The numbers that follow are not calculations or measurements: all are machine-learned estimates of what the specified method would give. Some random noise has been added.

Going by surrogate r²SCAN+rVV10, the relaxed work of separation (cost per unit area of detaching the film, with the impurity on the more favourable face) for the ruthenium(0001)/lithium fluoride (001) (rock salt structure) interface with N at an areal density of 5.8 nm^-2 (remark: this method failed a lab check: a work of adhesion's change between two substrates) should be about 0.39 J m-2.
The surrogate hybrid DFT (HSE06) value of the binding energy (positive if they attract) (between neutral defects) for the V(O)-Zr(Be) complex in bromellite (beryllium oxide) is 0.4 eV.
[surrogate hybrid DFT (HSE06)] The association energy (> 0 is attractive) for neutral pair from neutral constituents for a vacant Te site adjacent to a H interstitial defect in cubic ZnTe is about 2.8 eV.
System: an extra N atom between lattice sites at the boundary between silicon(001) and a film of RhSb (remark: an idealized interface); functional: surrogate DFT (r2SCAN); segregation energy: -2.0 eV.
Within surrogate DFT (r2SCAN), the segregation energy (energy change on moving the dopant from inside the semiconductor to its most stable interface site) for a single Fe interstitial at the junction of rhodium silicide (FeSi type) and silicon(110) (remark: an idealized interface) comes to -1.9 eV.
Result for rhodium(111) on lanthanum oxyorthosilicate (100) (X1 oxyorthosilicate structure) with 8.6 C atoms per square nanometre between them (remark: not checked against measurements), surrogate DFT (r2SCAN) level, relaxed adhesion energy (work per area to split the interface, minimized over which surface keeps the impurity): about 0.80 J m-2.
Using surrogate DFT (r2SCAN), we find that the segregation energy (energy change on moving the dopant from inside the semiconductor to its most stable interface site) for an interstitial Au atom at the interface between yttrium monosilicide (CrB type) and SiGe(001) (remark: an idealized interface) is -2.9 eV.
Entry for a Vac_O-Sn_Sc pair in cubic scandium(III) oxide (Ia-3, No. 206): surrogate hybrid DFT (HSE06) binding energy (energy released on pairing) for neutral pair from neutral constituents = 0.90 eV.
Density functional theory with surrogate DFT (r2SCAN) puts the interface segregation energy (referenced to the dopant inside the semiconductor, negative if the best interface site attracts it) for one Al atom in place of a host Si atom at the SiGe(001) face beneath a layer of LaPd₃ (remark: an idealized interface) at -0.83 eV.
At the surrogate hybrid DFT (HSE06) level, the binding energy Eb for neutral pair from neutral constituents (isolated defects minus complex) for the Cl-Y pair (Cl_Si–Y_Si) in diamond cubic silicon is 3.22 eV.
Q: What is the surrogate hybrid DFT (HSE06) pair binding energy (neutral pair from neutral constituents, positive = bound) for H substituting for O complexed with interstitial Cu in anatase TiO$_2$ (I4$_1$/amd)? A: about 1.86 eV.
The table lists the surrogate r²SCAN+rVV10 relaxed separation work (lower of the values for leaving the impurity on the film or on the substrate) for the interface between platinum(111) and PdCoO₂(01-12) (delafossite structure) containing 6.8 atoms/nm² of N (remark: this method has passed no lab check, and failed one on pairs that react) as 1.4 J m-2.
Surrogate hybrid DFT (HSE06) puts the E_bind (neutral defects, positive if bound) for the P-Ni pair (P_O–Ni_i) in cubic scandium sesquioxide (Ia-3) at 3.9 eV.
As for the gold(111)/Nb-terminated niobium diboride (0001) (aluminium diboride structure) stack with 11.0 F atoms per square nanometre between the layers (remark: not checked against measurements), the separation energy per unit area (after relaxation, impurity kept on the side that minimizes the energy) with surrogate DFT (r2SCAN) comes out at 0.1 J m-2.
We report the surrogate hybrid DFT (HSE06) binding energy (positive if they attract) (between neutral defects) for the Mn_Ge-Ga_Ge associate in diamond-cubic Ge as 0.25 eV.
